Estimated by a model fitted to DFT

monoclinic HfO2, Y on the Hf site beside a B_Hf substitution
functional: ML-estimated HSE06
remark: shallow levels aren't counted
energy of the 0/-2 transition above the valence band top: 1.4 eV